tetragonal silver indium sulfide (101) on a tetragonal SrTiN2(001) substrate | ML-r2SCAN+rVV10 (remark: this method failed a lab check) | ideal work of separation: 0.87 J m⁻²
Sr3As2 [Cmcm], As vacancy | ML-hybrid DFT (HSE06) (remark: further charges may be stable) | (0/-) CTL above the VBM: 1.69 eV
manganese monosilicide/In2AsP(110) Schottky junction | ML-DFT (r2SCAN) | interfacial energy γ: 2.04 J m⁻²
ErMoO4Br [C2/m] | ML-DFT (r2SCAN) | bulk modulus B0: 72 GPa
amorphous As28Ge28Te37Se7 | ML-DFT (r2SCAN) (remark: a learned potential made the glass) | εs: 20.6
amorphous Sb0.7Te0.3 | ML-r2SCAN+rVV10 (remark: a learned potential made the glass) | mass per unit volume: 6.09 g/cm^3
amorphous La0.33Al0.3Ta0.19Nb0.18O1.87 | ML-r2SCAN with HSE06's shift (remark: a learned potential made the glass; this method failed a lab check) | predicted Tauc gap energy ET: 4.74 eV
TaRhO4 [No. 107] | ML-r2SCANh | static εr: 22.0
Au4IrSc5 [No. 123] | ML-DFT (r2SCAN) | modulus of rigidity (G): 42.1 GPa
amorphous Al41Sn30In29 oxide | ML-r2SCAN+rVV10 (remark: a learned potential made the glass) | ΔE_form: -2.31 eV/atom
CuYSe2 [No. 10] | ML-DFT (r2SCAN) | effective mass of holes: 0.67 m0
SeOF2 [Pca21], (100) surface, from the bulk band edges | ML-hybrid DFT (HSE06) | IP: 9.06 eV
Bi3SbS6 [R-3m] | ML-r2SCAN+rVV10 | direction-averaged coefficient of linear thermal expansion (CLTE) at 300 K: 15.3 10⁻⁶/K
BaGe2O6 [Pbam] | ML-DFT (r2SCAN) | bulk modulus B0: 123 GPa
Y2Mn2Se5 [Pmma] | ML-r2SCAN+U | ΔEf: -1.63 eV/atom
GaAs0.5625Sb0.4375/MgS0.25Se0.75 on MgS0.75Te0.25(001) | ML-HSE06+SOC (remark: this method failed a lab check) | barrier height for holes going from GaAs0.5625Sb0.4375 to MgS0.25Se0.75: 2.31 eV
interface of KxNa1−xTaO3 (x = 0.5) with NaTaxSb1−xO3 (x = 0.5), (001) orientation, at the in-plane lattice constant of K0.5Ag0.5Ta0.75Sb0.25O3 | an ML model of a dielectric-dependent hybrid+SOC (remark: this method failed a lab check) | barrier height for holes going from K0.5Na0.5TaO3 to NaTa0.5Sb0.5O3: 0.34 eV
Mg2B3TiS8 [No. 156] | ML-hybrid DFT (HSE06) | predicted energy band gap: 1.58 eV
AlZn2TmSe4 [I-42m], Al on Zn's site, in the growth that favours it most | ML-r2SCAN with HSE06 band edges (remark: further charges may be stable) | defect formation enthalpy with the Fermi energy at midgap: 0.41 eV
Pd11Mn5Y2Ca6 [No. 229] | ML-DFT (r2SCAN) | modulus of rigidity (G): 32.9 GPa
YCrS3 [R3c] | ML-r2SCAN, quasi-harmonic to first order | direction-averaged linear expansion coefficient αL(300 K) computed with the r2SCAN functional: 8.6 10⁻⁶/K
Rh3Ni9Ga5La [No. 5] | ML-DFT (r2SCAN) | bulk modulus B0: 170 GPa
ditantalum boride/aluminum nitride (10-10) Schottky junction | ML-r2SCAN with HSE06 band edges (remark: this method failed a lab check) | n-type SBH: 2.47 eV
WSc3N5 [No. 1], Vac(Sc) | ML-hybrid DFT (HSE06) (remark: further charges may be stable) | (+/0) CTL above the VBM: 1.06 eV
Na6Ni8S15 [I4/m], (110) surface, from the bulk band edges | ML-hybrid DFT (HSE06) | IP: 5.05 eV
interface of In0.3125Ga0.6875As0.6875P0.3125 with InxGa1−xP (x = 0.4375), (001) orientation, at the in-plane lattice constant of GaAs | ML-HSE06+SOC (remark: this method failed a lab check) | barrier height for electrons going from In0.3125Ga0.6875As0.6875P0.3125 to In0.4375Ga0.5625P: 0.31 eV
HfNiBaS3 [No. 11], Vac(S)⁰, S-rich | ML-DFT (r2SCAN) | defect formation energy: 3.86 eV
Al4OsMn [No. 99], (110) facet | ML-RPBE | carbon adsorption energy calculated with the RPBE functional: 1.99 eV
Ga2SiTe5 [No. 78] | ML-hybrid DFT (HSE06) | high-frequency dielectric constant ε∞: 8.8
largely disordered Zr3Ti in contact with amorphous zirconia | ML-DFT (r2SCAN) (remark: a learned potential made the glass; this method failed a lab check) | gate electrode EWF: 3.61 eV
interface of Ba0.5Pb0.5Hf0.25Ge0.75O3 with calcium stannate, (001) orientation, at the in-plane lattice constant of CaSnO3 | an ML model of a dielectric-dependent hybrid+SOC (remark: this method failed a lab check) | barrier height for holes going from Ba0.5Pb0.5Hf0.25Ge0.75O3 to CaSnO3: 1.27 eV
Zn3WN4 [Pbca] | ML-DFT (r2SCAN) | average electron effective mass: 1.19 m0